ML-DFT-r2SCAN predicts that Cu1 O16 S4 Y2 [P-1] has a bulk modulus of 49 GPa.
ML-r2SCAN+U gives Cs2ReBr6 [Fm-3m] a bulk modulus of 12 GPa.